Q: What does ML-HSE06 give for the V(SO₄)₂(3 1 0) surface (space group C2/m, monoclinic) (from the bulk band edges)?
A: The ionisation energy is 9.54 eV.

Q: What does ML-HSE06 give for the Sr₅Ta₆O₂₀(1 0 4) surface (space group P1̄, triclinic) (from the bulk band edges)?
A: The ionisation energy is 7.18 eV.

Task: estimate the ML-HSE06 result for the (100) surface of InAl2CrS6 (space group C2/c) (from the bulk band edges).
Answer: ionisation energy 7.31 eV

Task: estimate the ML-r2SCAN result for the (01-12) surface of BaHf4(PO4)6 (space group R-3) (from the bulk band edges).
Answer: ionisation energy 8.19 eV

Task: estimate the ML-HSE06 result for the CaTiO₃(1 1 1̄) surface (space group C2/c, monoclinic) (from the bulk band edges).
Answer: ionisation energy 7.78 eV

Q: What does ML-HSE06 give for the (11-20) surface of RbGeBr3 (space group R3m) (from the bulk band edges)?
A: The ionisation energy is 5.12 eV.

Task: estimate the ML-r2SCAN result for the HfMoO₅(1 0 0) surface (space group C2/c, monoclinic) (from the bulk band edges).
Answer: ionisation energy 7.49 eV

Q: What does ML-HSE06 give for the Ca₂AgO₃(1 0 0) surface (space group C2/c, monoclinic) (from the bulk band edges)?
A: The ionisation energy is 4.17 eV.

Task: estimate the ML-r2SCAN+U result for the (215) surface of Ni2SnO4 (space group I41/amd) (from the bulk band edges).
Answer: ionisation energy 6.08 eV

Q: What does ML-HSE06 give for the (001) surface of Ac2WO6 (space group P42mc) (from the bulk band edges)?
A: The ionisation energy is 5.97 eV.

Q: What does ML-r2SCAN give for the PtAu₂MoO₆(1 0 0) surface (space group Pbca, orthorhombic) (from the bulk band edges)?
A: The ionisation energy is 5.98 eV.

Q: What does ML-HSE06 give for the Tm₂(HPO₃)₃(101̄1) surface (space group P6₃/m, hexagonal) (from the bulk band edges) (remark: 4f levels left out)?
A: The ionisation energy is 8.41 eV.

Task: estimate the ML-HSE06 result for the Pb₂CeMnO₆(1 0 0) surface (space group Cc, monoclinic) (from the bulk band edges).
Answer: ionisation energy 5.43 eV

Q: What does ML-HSE06 give for the (001) surface of AgVTe2 (space group I-42d) (from the bulk band edges)?
A: The ionisation energy is 5.63 eV.

Q: What does ML-HSE06 give for the (100) surface of CaMn(SeO4)2 (space group P21/c) (from the bulk band edges)?
A: The ionisation energy is 8.68 eV.

Task: estimate the ML-r2SCAN+rVV10 result for the (010) surface of GeBr4 (space group P2/c) (from the bulk band edges).
Answer: ionisation energy 7.41 eV